Properties predicted by machine learning for possibly hypothetical materials

Calculations on the (100) surface of La2CoFeO6 (P-1) (from the bulk band edges) with ML-r2SCAN+U yield an ionization energy of 5.61 eV.
Calculations on the (110) face of SrSnO3 (strontium tin oxide) (Pnma) (from the bulk band edges) with ML-DFT-r2SCAN yield an ionization energy of 5.75 eV.
Calculations on a (001)-oriented BeAt2 surface (Pnma) (from the bulk band edges) with ML-DFT-HSE06 yield an ionization energy of 6.16 eV.
With ML-DFT-HSE06, we obtain for the (100) surface of LaCsCr2O8 (P-1) (from the bulk band edges) an ionization energy of 8.37 eV.
With ML-DFT-HSE06, we obtain for the (11-20) surface of RbLiZnSe2 (P3m1) (from the bulk band edges) an ionization energy of 4.89 eV.
Calculations on the (01-12) face of BaNi2Nb2O8 (barium nickel niobium oxide) (R-3) (from the bulk band edges) with ML-r2SCAN+U yield an ionization energy of 6.57 eV.
With ML-DFT-HSE06, we obtain for the (100) surface of KNaSnS2O8 (P21/m) (from the bulk band edges) an ionization energy of 6.86 eV.
With ML-r2SCAN+U, we obtain for a (001)-oriented BaMnP2O7 surface (P-1) (from the bulk band edges) an ionization energy of 5.57 eV.
With ML-DFT-r2SCAN, we obtain for the (111) surface of La2P3N7 (P4122) (from the bulk band edges) an ionization energy of 5.15 eV.
Calculations on the (001) surface of Ba2GeS4 (Pnma) (from the bulk band edges) with ML-DFT-HSE06 yield an ionization energy of 5.09 eV.
With ML-DFT-r2SCAN, we obtain for the (100) face of Cu4In6O13 (copper indium oxide) (Iba2) (from the bulk band edges) an ionization energy of 5.50 eV.
Calculations on the (20-21) face of Rb4Mg3MnCl12 (rubidium magnesium manganese chloride) (P63/mmc) (from the bulk band edges) with ML-DFT-HSE06 yield an ionization energy of 7.42 eV.
With ML-DFT-r2SCAN, we obtain for the (001) surface of LaBN2 (P-1) (from the bulk band edges) an ionization energy of 3.70 eV.
Calculations on a (001)-oriented HoBi2O4Cl surface (P4/mmm) (from the bulk band edges) with ML-DFT-HSE06 (remark: 4f levels left out) yield an ionization energy of 7.45 eV.
With ML-DFT-HSE06, we obtain for the (10-10) face of Mg3Ti2MnF18 (magnesium titanium manganese fluoride) (P-62m) (from the bulk band edges) an ionization energy of 11.68 eV.
With ML-DFT-HSE06, we obtain for the (001) face of In2SnTe (indium tin telluride) (I-42d) (from the bulk band edges) an ionization energy of 4.57 eV.
With ML-DFT-r2SCAN, we obtain for the (001) surface of In2SnS4 (Pnma) (from the bulk band edges) an ionization energy of 5.77 eV.
Calculations on the (010) surface of Ba4Sr2Ta4FeS17 (Amm2) (from the bulk band edges) with ML-DFT-HSE06 yield an ionization energy of 5.70 eV.
Calculations on a (001)-oriented WP4O12 surface (C2/m) (from the bulk band edges) with ML-r2SCAN+U yield an ionization energy of 7.92 eV.
With ML-DFT-r2SCAN, we obtain for the (001) surface of CdSiN2 (I-42d) (from the bulk band edges) an ionization energy of 5.90 eV.
With ML-r2SCAN+U, we obtain for the (02-21) face of Mg2Zr3MnF18 (magnesium zirconium manganese fluoride) (R-3m) (from the bulk band edges) an ionization energy of 8.11 eV.
Calculations on the (10-2) surface of AgInS2 (P21/m) (from the bulk band edges) with ML-DFT-r2SCAN yield an ionization energy of 5.89 eV.
With ML-DFT-HSE06, we obtain for the (110) surface of PrScSiO5 (P-1) (from the bulk band edges) (remark: 4f levels left out) an ionization energy of 7.77 eV.
Calculations on the (1-20) surface of BaSiB2Se6 (P1) (from the bulk band edges) with ML-DFT-r2SCAN yield an ionization energy of 5.72 eV.
Calculations on the (100) face of Ba3Ga2Se6 (barium gallium selenide) (C2/c) (from the bulk band edges) with ML-r2SCAN+rVV10 yield an ionization energy of 4.73 eV.
With ML-DFT-HSE06, we obtain for the (010) face of Ga2Se3 (gallium selenide) (P21/m) (from the bulk band edges) an ionization energy of 5.98 eV.
With ML-DFT-HSE06, we obtain for the (11-20) surface of BaZn2F6 (P-31m) (from the bulk band edges) an ionization energy of 9.22 eV.
With ML-DFT-HSE06, we obtain for the (010) face of Ca4Zn5W3N12 (calcium zinc tungsten nitride) (Pmn21) (from the bulk band edges) an ionization energy of 4.93 eV.
Calculations on the (10-14) surface of MgIn2N2 (R-3m) (from the bulk band edges) with ML-DFT-r2SCAN yield an ionization energy of 4.12 eV.
With ML-r2SCAN+rVV10, we obtain for the (100) face of BeS (beryllium sulfide) (Pnma) (from the bulk band edges) an ionization energy of 6.79 eV.
Calculations on the (001) face of Ir2S3 (iridium sulfide) (Pbcn) (from the bulk band edges) with ML-DFT-r2SCAN yield an ionization energy of 6.06 eV.
Calculations on the (1-11) surface of C12H11ClN4O (P-1) (from the bulk band edges) with ML-DFT-HSE06 yield an ionization energy of 6.19 eV.